Surrogate-model predictions

Task: estimate the surrogate HSE06 result for Sn migration by the vacancy mechanism in SiC in F-43m (3C, on C's site, paired with a vacancy of C, charge -1).
Answer: hopping barrier for long-range diffusion 5.85 eV